formula	symmetry	system	functional	remark	result
cubic SiGe (110)/orthorhombic BaH2 (001)	-	-	ML-r²SCAN+rVV10 with HSE06 band edges	-	valence band offset (film relative to the substrate) 2.24 eV
Ti6Co16Si7	Fm-3m	-	ML-r²SCAN	-	formation enthalpy -0.52 eV atom⁻¹
B3AsP2	P3m1	-	ML-r²SCAN	-	estimated bandgap 1.12 eV
amorphous Y2O3-SiO2-Al2O3-Sc2O3 (38.6 mol% Y2O3, 11 mol% Al2O3 and 7.9 mol% Sc2O3, balance SiO2)	-	-	ML-r²SCAN	a learned potential made the glass	estimated band gap (tail states included) 4.46 eV
amorphous Al69Ir31 oxynitride with 31% N	-	-	ML-r²SCAN	a learned potential made the glass	static dielectric constant 12.3
amorphous SiO2-ZrO2-Al2O3 (21.2 mol% ZrO2 and 5.8 mol% Al2O3, balance SiO2)	-	-	ML-r²SCAN+rVV10	a learned potential made the glass	ρ 2.83 g/cm³
amorphous Si58Ti17Al15Zr10 oxynitride with 14% N	-	-	ML-r²SCAN	a learned potential made the glass	static dielectric constant 8.0
amorphous La0.76Y0.24OxNy (N/(N+O) = 0.24)	-	-	ML-r²SCAN+rVV10	a learned potential made the glass	energy of formation ΔEf -3.07 eV atom⁻¹
NaHgSi3S7	P31	-	ML-r²SCAN	-	shear modulus 12.6 GPa
Cu host with Sn solute at T = 450 K	-	-	ML-r²SCAN	-	grain boundary segregation free energy -0.63 eV
rhombohedral yttrium aluminum germanide (YAl3Ge3)	R-3	(11-26) facet	ML-r²SCAN	-	WF 4.01 eV
orthorhombic Pd-Ga-Al compound Pd8Ga2Al	Immm	-	ML-r²SCAN	-	estimated bandgap 0.00 eV